Estimated by a model fitted to DFT

According to ML-HSE06, a Mg-on-Al substitution neighboring a Li-on-Al substitution in corundum (Al2O3) (remark: shallow levels aren't counted) has a transition level above valence band (0/-1) of 1.17 eV.
According to estimated HSE06, Cl on N's site next to interstitial N in wurtzite GaN (space group P63mc) (remark: shallow levels aren't counted) has a transition level above valence band (+3/+1) of 0.26 eV.
At the ML-HSE06 level, B on Hf's site next to Sr on Hf's site in HfO2 (space group Pca21) (remark: shallow levels aren't counted) shows a transition level above valence band (0/-1) of 1 eV.
According to ML-predicted HSE06, a Li-on-Zr substitution neighboring a C-on-O substitution in monoclinic ZrO2 (space group P2_1/c, No. 14) (remark: shallow levels aren't counted) has a transition level above valence band (+5/+3) of 1.27 eV.